Estimated by a model fitted to DFT

{"compound": "4H-SiC", "space_group": "P63mc", "system": "Mg on Si's site next to S on C's site", "method": "ML-HSE06", "remark": "shallow levels aren't counted", "(+1/0) thermodynamic transition level above the valence band edge [eV]": 0.34}
{"compound": "rutile GeO₂", "system": "defect pair of germanium-site silicon and germanium-site copper", "method": "ML-estimated HSE06", "remark": "shallow levels aren't counted", "(0/−1) thermodynamic transition level above the valence band edge [eV]": 0.86}
{"compound": "monoclinic HfO₂", "space_group": "P2₁/c", "system": "defect pair of a sodium interstitial defect and a lithium interstitial defect", "method": "ML-estimated HSE06", "remark": "shallow levels aren't counted", "(+2/0) thermodynamic transition level above the valence band edge [eV]": 5.06}
{"compound": "C", "space_group": "Fd-3m", "system": "Pt on C's site next to Sn on C's site", "method": "ML-predicted HSE06", "remark": "shallow levels aren't counted", "(0/−1) thermodynamic transition level above the valence band edge [eV]": 3.23}
{"compound": "alpha-GaN", "system": "defect pair of gallium-site niobium and nitrogen-site arsenic", "method": "ML-estimated HSE06", "remark": "shallow levels aren't counted", "(+2/+1) thermodynamic transition level above the valence band edge [eV]": 2}
{"compound": "monoclinic Ga₂O₃", "system": "defect pair of a carbon interstitial defect and gallium-site antimony", "method": "ML-predicted HSE06", "remark": "shallow levels aren't counted", "(+3/+2) thermodynamic transition level above the valence band edge [eV]": 2.33}
{"compound": "quartz (SiO₂)", "space_group": "P3₂21", "system": "defect pair of silicon-site tin and silicon-site scandium", "method": "ML-HSE06", "remark": "shallow levels aren't counted", "(−1/−2) thermodynamic transition level above the valence band edge [eV]": 7.18}
{"compound": "theta-Al₂O₃", "system": "defect pair of a sodium interstitial defect and a cobalt interstitial defect", "method": "estimated HSE06", "remark": "shallow levels aren't counted", "(+1/0) thermodynamic transition level above the valence band edge [eV]": 5.39}
{"compound": "hafnium zirconium oxide (HfZrO₄)", "space_group": "Pc", "system": "defect pair of a lithium interstitial defect and oxygen on the zirconium site, ordered arrangement of the alloy atoms", "method": "ML-estimated HSE06", "remark": "shallow levels aren't counted", "(+1/0) thermodynamic transition level above the valence band edge [eV]": 2.83}
{"compound": "beta-Si₃N₄", "system": "defect pair of silicon-site tin and silicon-site tin", "method": "ML-predicted HSE06", "remark": "shallow levels aren't counted", "(0/−2) thermodynamic transition level above the valence band edge [eV]": 4.11}
{"compound": "diamond cubic Si", "space_group": "Fd-3m", "system": "Ag on Si's site next to Se on Si's site", "method": "ML-predicted HSE06", "remark": "shallow levels aren't counted", "(0/−1) thermodynamic transition level above the valence band edge [eV]": 0.96}